Machine-learning estimates, not calculations

When Pnma PdSi(101) on P63/mmc Co(0001) is calculated with ML-r2SCAN+rVV10, the W_sep is 3.47 J m-2. When R-3m As(0001) on C2/m ZnV2O6(201) is calculated with ML-r2SCAN+rVV10 (remark: this method failed a lab check: work of separation), the W_sep is 0.41 J m-2. When orthorhombic RuB2 (001) on top of orthorhombic RuGa2 (001) is calculated with ML-r2SCAN+rVV10 (remark: this method failed a lab check: work of separation), the W_sep is 3.52 J m-2. When orthorhombic Cu3Ge (100) on top of rhombohedral NaInSe2 (11-20) is calculated with ML-r2SCAN+rVV10 (remark: this method failed a lab check: work of separation), the W_sep is 0.92 J m-2. When tetragonal WSi2 (101) on top of hexagonal YCu5 (11-21) is calculated with ML-r2SCAN+rVV10, the W_sep is 3.25 J m-2. We ran ML-r2SCAN+rVV10 on cubic Pd3Sn (110) on top of cubic Ca (100) and found that its W_sep is 3.02 J m-2. We ran ML-r2SCAN+rVV10 on trigonal Cs2PtC2 (10-10) on top of trigonal Ho2O2Se (01-11) and found that its W_sep is 0.33 J m-2. We ran ML-r2SCAN+rVV10 on hexagonal LaGa2 (10-11) on top of orthorhombic ScSi (010) and found that its W_sep is 1.95 J m-2. When tetragonal Hf3Si2 (100) on top of rhombohedral SbI3 (10-11) is calculated with ML-r2SCAN+rVV10 (remark: this method failed a lab check: work of separation), the W_sep is 2.59 J m-2. We ran ML-r2SCAN+rVV10 on cubic YSe (100) on top of trirutile MgSb2O6 (100) (remark: this method failed a lab check: work of separation) and found that its W_sep is 2.93 J m-2. When trigonal Hf2N2S (0001) on top of monoclinic V2O5 (001) is calculated with ML-r2SCAN+rVV10, the W_sep is 0.8 J m-2. We ran ML-r2SCAN+rVV10 on Pt (111) on Pd2Si (0001) (remark: this method has passed no lab check, and failed one on pairs that react) and found that its W_sep is 3.52 J m-2. When Pnma PtGe(001) on I-42m Cu2HgSiTe4(103) is calculated with ML-r2SCAN+rVV10 (remark: this method failed a lab check: work of separation), the W_sep is 1.13 J m-2. We ran ML-r2SCAN+rVV10 on α-Th (100) on top of orthorhombic CaMnO3 (010) (remark: this method failed a lab check: work of separation) and found that its W_sep is 4.29 J m-2. We ran ML-r2SCAN+rVV10 on Au (001) on Hf-terminated SrHfO3 (010) (remark: this method failed a lab check: a work of adhesion's change between two substrates) and found that its W_sep is 1.06 J m-2. When fcc Co (111) on top of α-AlAsO4 (0001) is calculated with ML-r2SCAN+rVV10 (remark: this method failed a lab check: work of separation), the W_sep is 1.43 J m-2. When cubic TaC (100) on top of tetragonal CaMoO4 (112) is calculated with ML-r2SCAN+rVV10 (remark: this method failed a lab check: work of separation), the W_sep is 1.11 J m-2. We ran ML-r2SCAN+rVV10 on rutile RuO2 (110) on top of hexagonal TiSe (10-10) and found that its W_sep is 1.85 J m-2. When Pm-3m TiRe(100) on Fddd InOF(100) is calculated with ML-r2SCAN+rVV10 (remark: this method failed a lab check: work of separation), the W_sep is 2.95 J m-2. When NaCl-type LiH (100) on top of palmierite-type Sr3V2O8 (0001) is calculated with ML-r2SCAN+rVV10, the W_sep is 0.55 J m-2. When rhombohedral Ni3S2 (01-12) on top of pyrite-type CuS2 (100) is calculated with ML-r2SCAN+rVV10, the W_sep is 1.84 J m-2. We ran ML-r2SCAN+rVV10 on Cu(111) on TiO2-ended BaTiO3(001) (cubic perovskite structure) (remark: this method failed a lab check: a work of adhesion's change between two substrates) and found that its W_sep is 1.17 J m-2. When Ca (001) on NaTaO3 (010) is calculated with ML-r2SCAN+rVV10 (remark: this method failed a lab check: a work of adhesion's change between two substrates), the W_sep is 1.05 J m-2. We ran ML-r2SCAN+rVV10 on Pm-3m TbZn(100) on R-3m Bi2Te2S(0001) (remark: this method failed a lab check: work of separation) and found that its W_sep is 2.2 J m-2.